Machine-learning estimates, not calculations

Compound	Symmetry	System	Theory	Result
beta-Si3N4	-	S atom occupying a N site next to substitutional Sn on the Si sublattice	surrogate HSE06	Fermi-level-dependent binding energy at the conduction band's bottom -0.05 eV
alpha-quartz GeO2	P3121	Si on Ge's site next to Sn on Ge's site	ML-predicted HSE06	binding energy with pair and constituents neutral 0.05 eV
zinc-blende GaAs	F-43m	I on the As sublattice in the first coordination shell of Se on the As sublattice	ML-predicted HSE06	neutral binding energy 0.08 eV
diamond-cubic Ge	Fd-3m	nearest-neighbor pair of Te substituting for Ge and a S atom occupying a Ge site	ML-estimated HSE06	binding energy of the +2 complex 1.47 eV
monoclinic HfO2	-	As_Hf-Zr_Hf complex	surrogate HSE06	binding energy evaluated at the host's own trapped hole's level 0.04 eV
wurtzite GaN	-	nearest-neighbor pair of zirconium substituting for gallium and oxygen at a nitrogen site	ML-HSE06	binding energy of the 0 complex -0.15 eV
β-Ga2O3	-	I at a site normally held by O adjacent to Al occupying one Ga site	ML-predicted HSE06	binding energy (Fermi level at the conduction band's bottom) 0.03 eV
HfZrO4	Pc	iron atom occupying a hafnium site next to an extra, interstitial potassium atom, an ordered alloy	ML-predicted HSE06	binding energy with the Fermi level at the host's own trapped hole's level 0.24 eV
anatase TiO2	-	V_Ti-Cu_i pair	ML-estimated HSE06	binding energy when E_F lies at the host's own trapped hole's level 1.05 eV
bulk 2H-WSe2	-	N-on-Se substitution next to a single K interstitial	ML-estimated HSE06	binding energy (positive if they attract) (N_Se(-1) + K_i(+1) → N_Se–K_i(0)) 0.61 eV
B1 MgO	-	complex of an extra, interstitial Cu atom and a Li atom at an interstitial site	ML-predicted HSE06	binding energy of the pair in charge state +3 -0.67 eV
zinc-blende ZnTe	-	In occupying one Zn site adjacent to Ga substituting for Zn	estimated HSE06	pair binding energy at total charge 0 0.44 eV